Machine-learning estimates, not calculations

1. cubic VH2(111)/hexagonal NbN(10-10): ML-r²SCAN+rVV10 work of separation W_sep 2.11 J/m2
2. cubic Laves phase LuIr2(111)/hexagonal MoSe2(0001): ML-r²SCAN+rVV10 (remark: this method failed a lab check: work of separation) work of separation W_sep 1.24 J/m2
3. rhombohedral Bi3Se4(0001)/cubic Ba3SnO(100): ML-r²SCAN+rVV10 work of separation W_sep 1.88 J/m2
4. Pm-3m NbO(110) on P-3m1 MgI2(0001): ML-r²SCAN+rVV10 (remark: this method failed a lab check: work of separation) work of separation W_sep 0.42 J/m2
5. L12 Ni3Si(110)/cubic ZrC(100): ML-r²SCAN+rVV10 work of separation W_sep 4.22 J/m2
6. orthorhombic Sr2Nb2O7(010)/orthorhombic Sb2S3(100): ML-r²SCAN+rVV10 work of separation W_sep 0.29 J/m2
7. trigonal Te(10-10)/rhombohedral RbErS2(10-14): ML-r²SCAN+rVV10 work of separation W_sep 0.36 J/m2
8. rhombohedral Sb2TeSe2(0001)/trigonal ZrS2(0001): ML-r²SCAN+rVV10 work of separation W_sep 0.26 J/m2
9. P6/mmm HfB2(10-11) on P4/mbm V3B2(100): ML-r²SCAN+rVV10 work of separation W_sep 4.64 J/m2
10. cubic PbTe(111)/monoclinic BiSe2(10-1): ML-r²SCAN+rVV10 work of separation W_sep 0.5 J/m2
11. monoclinic TaSb2(10-1)/monoclinic Ta2O5(100): ML-r²SCAN+rVV10 (remark: this method failed a lab check: work of separation) work of separation W_sep 0.41 J/m2
12. Pm-3m KZnF3(100) on R-3m GaGeTe(0001): ML-r²SCAN+rVV10 work of separation W_sep 0.34 J/m2